Machine-learning estimates for real and hypothetical materials:

ML-r2SCAN+rVV10 gives C$_{4}$H$_{2}$F$_{2}$N$_{4}$O$_{2}$ [C2/c] a hole effective mass of 6 m0.
ML-r2SCAN predicts that Cs3RbTl2F6 [C2/m] has a hole effective mass of 6 m0.
ML-r2SCAN gives Ni$_{2}$CrO$_{5}$ [I4mm] a hole effective mass of 2.3 m0.
ML-r2SCAN+U gives Ca4MgCdO6 [C2] a hole effective mass of 2.3 m0.